These calculated values have been blurred a little, so none is exact.

The approximate DFT-r2SCAN data give the highest saddle-point energy for solute jumps for Ga migration by the vacancy mechanism in AlAs (F-43m, zinc-blende, on Al's site, paired with a vacancy of Al, charge -3) as 1.63 eV.
[approximate DFT-HSE06] The (−1/+1) transition level above the valence band for a pair made of sulfur on the oxygen site and an interstitial hydrogen atom in quartz (SiO$_{2}$) (P3$_{2}$21) is 4.8 eV.
The table lists the approximate r2SCAN+rVV10 ideal work of separation (W$_{sep}$) for P-6m2 TaN(10-11) on P4/nmm CaHCl(001) (remark: this method failed a lab check: work of separation) as about 0.74 J m-2.
What does approximate DFT-HSE06 give for the 3D migration barrier of $\mathrm{H_{i}}$ diffusion in zinc-blende InP (singly positive)? about 0.56 eV.
Based on approximate DFT-HSE06, the metastable (+1/+2) double donor level below the conduction band for a pair made of fluorine on the oxygen site and a missing nitrogen atom in sinoite (Si$_{2}$N$_{2}$O) (remark: F_O–v_N can rearrange into a lower defect) is estimated at about 4.41 eV.
Applied to Y(0001) on HfC(110) (rock salt structure), approximate r2SCAN+rVV10 gives the separation work as about 4.55 J m-2.
